Surrogate-model predictions

[ML-estimated r²SCAN+rVV10] Au(110) deposited on Mo2C(010): work of separation per unit area = 3.19 J/m^2